A sulfur antisite on the mercury site in ZnHgS2 (Pmc21) was studied in ML-r2SCAN with HSE06 band edges (remark: further charges may be stable), where its (0/+) charge transition level above the VBM equals 0.5 eV.
A missing gadolinium atom in Gd4O5 (I4cm) was studied in ML-DD-RSH-CAM (remark: further charges may be stable), where its (0/+) charge transition level above the VBM equals 0.3 eV.
Within ML-r2SCAN with HSE06 band edges, substitutional hafnium on the aluminum site in AlZnTl2LiS4 (C222) (remark: further charges may be stable) is found to have a (0/+) charge transition level above the VBM of 2.0 eV.
Within ML-r2SCAN with HSE06 band edges, Te on Ba's site in Ba5TeS4 (C2/m) (remark: further charges may be stable) is found to have a (0/+) charge transition level above the VBM of 0.6 eV.
Within ML-hybrid DFT (HSE06), Th vacancy in CaAl2ThO6 (Pmn21) (remark: further charges may be stable) is found to have a (0/+) charge transition level above the VBM of 1.0 eV.
Within ML-hybrid DFT (HSE06), substitutional nitrogen on the phosphorus site in CaSrP2 (P-62m) (remark: further charges may be stable) is found to have a (0/+) charge transition level above the VBM of 0.2 eV.
Within ML-DD-RSH-CAM, a missing oxygen atom in Lu2OCl4 (Pnna) (remark: further charges may be stable) is found to have a (0/+) charge transition level above the VBM of 4.8 eV.
Substitutional zirconium on the scandium site in GaScZnO4 (Cmcm) was studied in ML-hybrid DFT (HSE06) (remark: further charges may be stable), where its (0/+) charge transition level above the VBM equals 4.1 eV.
Ni on Ga's site in GaAlP2 (P-4m2) was studied in ML-r2SCAN with HSE06 band edges (remark: further charges may be stable), where its (0/+) charge transition level above the VBM equals 0.2 eV.
Substitutional magnesium on the aluminum site in kappa-Al2O3 was studied in ML-DD-RSH-CAM (remark: further charges may be stable), where its (0/+) charge transition level above the VBM equals 1.1 eV.
Pt on Si's site in Na4SiO4 (P-1) was studied in ML-hybrid DFT (HSE06) (remark: further charges may be stable), where its (0/+) charge transition level above the VBM equals 1.5 eV.
Within ML-hybrid DFT (HSE06), a beryllium antisite on the sulfur site in Be4CdS5 (P3m1) (remark: further charges may be stable) is found to have a (0/+) charge transition level above the VBM of 1.5 eV.